## Ti2GeBr2F2 in Pca21, (101) surface
ML-r²SCAN results
E_ads(H) from r2SCAN: -0.2 eV

## monolayer MoSSe (S side down) on IrTe2
ML-r²SCAN+rVV10 results
rigid work of separation: 0.3 J/m2

## Ca3As2O7 in Cmc21, neutral missing oxygen atom, O-rich
ML-r²SCAN+U results
E_f: 2.8 eV

## SrZnAsF in P4/nmm, zinc-on-strontium antisite, at the allowed chemical potentials that minimize its formation energy
ML-r²SCAN with HSE06 band edges results
remark: further charges may be stable
defect formation energy E^f for a mid-gap Fermi level: 2.4 eV